A fitted model's guesses for real and hypothetical materials.

A neutral oxygen monovacancy in orthorhombic terbium(III) oxide (No. 62) (oxygen chemical potential at its upper limit) was studied in ML-r²SCAN, where its formation enthalpy equals 6.12 eV.
A neutral selenium monovacancy in rhombohedral Bi3 Ga1 Se6 (No. 160) (selenium chemical potential at its upper limit) was studied in ML-r²SCAN+rVV10, where its formation enthalpy equals 1.54 eV.
Within ML-r²SCAN, a neutral nitrogen monovacancy in tetragonal Ca2 Ga1 N4 P1 (No. 82) (nitrogen chemical potential at its upper limit) is found to have a formation enthalpy of 3.49 eV.
A neutral S vacancy in CaLu2S4 (Pnma) (S-rich) was studied in ML-r²SCAN, where its formation enthalpy equals 4.68 eV.
A neutral selenium monovacancy in orthorhombic As2 S2 Se1 (No. 41) (selenium chemical potential at its upper limit) was studied in ML-r²SCAN+rVV10, where its formation enthalpy equals 1.17 eV.
A neutral tellurium monovacancy in tetragonal Al2 Cd1 Te4 (No. 82) (tellurium chemical potential at its upper limit) was studied in ML-r²SCAN+rVV10, where its formation enthalpy equals 2.75 eV.
A neutral Sn vacancy in Ba3Sn5Te2Se3 (P21/c) (Sn-rich) was studied in ML-r²SCAN+rVV10, where its formation enthalpy equals 0.68 eV.
A neutral scandium monovacancy in tetragonal C1 In1 Sc2 V1 (No. 123) (scandium chemical potential at its upper limit) was studied in ML-r²SCAN, where its formation enthalpy equals 3.56 eV.
Within ML-r²SCAN, a neutral selenium monovacancy in tetragonal Cd4 Ge2 Se13 Tb2 Zr1 (No. 82) (selenium chemical potential at its upper limit) is found to have a formation enthalpy of 1.66 eV.
A neutral oxygen monovacancy in triclinic zinc disulfate (No. 2) (oxygen chemical potential at its upper limit) was studied in ML-r²SCAN, where its formation enthalpy equals 2.28 eV.
A neutral nitrogen monovacancy in monoclinic C1 N4 Nb4 W1 (No. 5) (nitrogen chemical potential at its upper limit) was studied in ML-r²SCAN, where its formation enthalpy equals 2.73 eV.
Within ML-r²SCAN+rVV10, a neutral carbon monovacancy in triclinic C$_{15}$H$_{18}$ClNO$_2$ (No. 2) (carbon chemical potential at its upper limit) is found to have a formation enthalpy of 0.28 eV.
A neutral Fe vacancy in Fe2Ni5 (C2/c) (Fe-rich) was studied in ML-r²SCAN, where its formation enthalpy equals 1.82 eV.
Within ML-r²SCAN, a neutral O vacancy in Mg2AlNbO6 (R3) (O-rich) is found to have a formation enthalpy of 6.72 eV.
A neutral cesium monovacancy in monoclinic Cs1 Ga1 Te2 (No. 12) (cesium chemical potential at its upper limit) was studied in ML-r²SCAN+rVV10, where its formation enthalpy equals 3.63 eV.
A neutral oxygen monovacancy in trigonal Eu1 O4 Os1 S2 Sr1 Zn2 (No. 156) (oxygen chemical potential at its upper limit) was studied in ML-r²SCAN, where its formation enthalpy equals 4.38 eV.